Rough figures, taken from calculations and perturbed at random.

In the case of a pair made of substitutional N on the O site and an O-site vacancy ($\mathrm{N_{O}}$–$\mathrm{V_{O}}$) in cubic Sc$_{2}$O$_{3}$ (remark: N_O–v_O(+6) may not be converged), the transition level ε(+6/+4) measured from the VBM from approximate PBE0 is 1.50 eV.
The value we adopt for the approximate r2SCAN migration energy in the (0 0 1) plane of migration of the $\mathrm{Ga_{Be}}$–$\mathrm{V_{Be}}$ pair in BeO (P6$_{3}$mc, #186, wurtzite, 1- charge state) is about 1.56 eV.
The approximate r2SCAN transition level ε(+3/+2) measured from the VBM for substitutional As on the N site ($\mathrm{As_{N}}$) in 2H-AlN (remark: As_N can rearrange into a lower defect) is about -0.2 eV.
Turning to a pair made of substitutional In on the Hf site and substitutional Sn on the Hf site ($\mathrm{In_{Hf}}$–$\mathrm{Sn_{Hf}}$) in monoclinic HfO$_{2}$ (P2$_{1}$/c, #14), the approximate HSE06 metastable transition level ε(-2/-3) measured down from the CBM amounts to about 1.4 eV.
Within the approximate r2SCAN approximation, the work per unit area to separate the interface without relaxation for a film of crystalline HfPb on amorphous ZrO$_{2}$ (remark: a learned potential made the glass) takes the value 3.21 J/m^2.
This section concerns substitutional P on Si site 4 (1 Ni and 4 Si neighbors) in layer 1 of the a-Ni$_{0.50}$Si$_{0.50}$/Si interface (sample 3), whose n-SBH change in approximate r2SCAN (Ansatz, on VASP's structure) is about -0.2 eV.
Modelling substitutional N on the O site ($\mathrm{N_{O}}$) in cubic Sc$_{2}$O$_{3}$ (Ia-3, #206) with approximate HSE06, one finds that the transition level ε(+4/+2) measured down from the CBM is 4.63 eV.
Applied to the TiAl(110)/Li$_{3}$TaO$_{4}$(010) interface (remark: this method failed a lab check: a barrier's change between two metals on one substrate), approximate r2SCAN+rVV10 with HSE06 band edges gives the n-SBH as 1.18 eV.
